Neural-network predictions

crystal & space group & system & theory & result \\
\hline
SrPd14Sb & P4/mmm & (101) surface & ML-RPBE & adsorption energy of H by RPBE -0.5 eV \\
Mg4Na2SiF14 & C2/m, #12 & (3 1 -2) slab & ML-DFT (r2SCAN) & ionization potential 8.6 eV \\